Crystal  Space group  Functional  Enthalpy of formation [eV atom⁻¹]
rhombohedral Pt₃FeLa₂  R3̄m  ML-DFT (r2SCAN)  -0.91
orthorhombic Cu₃Nb₃TaNa₃O₁₆  Pmc2₁  ML-DFT (r2SCAN)  -2.13
PbHfO4  Cmm2  ML-r²SCAN+rVV10  -2.42
orthorhombic Bi₈Sc₃Tm₄Y  Pmmn  ML-DFT (LDA)  -0.86
orthorhombic BaSr₂O₃  Imm2  ML-DFT (r2SCAN)  -2.83
triclinic BiSbS₄  P1  ML-r²SCAN+rVV10  -0.27
SrZn2Si3H6O12  P3m1  ML-DFT (r2SCAN)  -2.08
tetragonal AlPd₁₂Mn₃  P4/mmm  ML-DFT (r2SCAN)  -0.42